These calculated values have been blurred a little, so none is exact.

For the lowest energy found relative to the nearest pair (charge 0, 4.5 Å apart) for the aluminum-scandium pair (Al_Ga–Sc_Ga) in hexagonal gallium nitride, the approximate DFT-r2SCAN value is about 0.0 eV.
Density functional theory with approximate DFT-r2SCAN puts the migration barrier (along [0 0 1]) for interstitial sulfur diffusion in zircon-type ZrSiO4 (+2 charge state) at 1.06 eV.
For a system consisting of the aluminum-vacancy pair (Al_Hf–V_O) in ordered Hf0.5Zr0.5O2 (Pc, No. 7, an ordered alloy), the approximate DFT-r2SCAN binding energy (positive if they attract) (Al_Hf(-1) + v_O(+2) → Al_Hf–v_O(+1)) is about 1.4 eV.
The approximate r2SCAN+rVV10 with HSE06 band edges number for the valence offset (film less substrate) of a hexagonal MoTe2(0001)/NiF2(100) stack is 3.8 eV.
Turning to an interstitial hydrogen impurity at the film-substrate interface of Si0.5Ge0.5 on Si(110) (1.19×10¹⁴ per cm²) (remark: the alloy is an ordered stand-in), the approximate DFT-HSE06 segregation energy (from the interior of Si) amounts to about -0.07 eV.
Method: approximate DFT-r2SCAN; property: segregation energy (from the interior of In0.5Ga0.5P); structure: Mg substituting for Al, Ga or In at the In0.5Al0.5P/In0.5Ga0.5P(001) interface (1.55×10¹⁴ per cm²); value: about 0.01 eV.
What does approximate DFT-HSE06 give for the transition level above valence band (0/-1) of the titanium-fluorine pair (Ti_Zr–F_i) in monoclinic zirconia (remark: the host may rearrange around Ti_Zr–F_i(0); Ti_Zr–F_i can rearrange into a lower defect)? about 1.61 eV.
As for Ti2AlN(0001) on top of Si2N2O(110) (remark: this method failed a lab check: a barrier's change between two metals on one substrate), the hole barrier with approximate r2SCAN+rVV10 with HSE06 band edges comes out at 3.22 eV.
